Rb2P2Se6 (001) (C2/m, No. 12) was studied in ML-r²SCAN+rVV10, where its ionization energy equals 5.10 eV.

The (101) surface of YAuS2 (Pnma) was studied in ML-r2SCAN, where its ionization energy equals 5.72 eV.

Within ML-r²SCAN+rVV10, LiScSe2 (100) (Fd-3m, No. 227) is found to have an ionization energy of 5.51 eV.

Within ML-r²SCAN+rVV10, Ca4Cd2As2Te3 (0001) (P-3m1, No. 164) is found to have an ionization energy of 4.71 eV.

ZnBeO2 (110) (I-42d, No. 122) was studied in ML-r²SCAN+rVV10, where its ionization energy equals 6.65 eV.

Fe2Hf2O5S2 (105) (I4/mmm, No. 139) was studied in ML-r2SCAN, where its ionization energy equals 5.64 eV.

Within ML-r2SCAN, the (11-2) surface of CsTa(PO4)2 (C2/m) is found to have an ionization energy of 7.30 eV.

Within ML-r2SCAN, ScAl(AsO4)2 (112) (C2/m, No. 12) is found to have an ionization energy of 7.87 eV.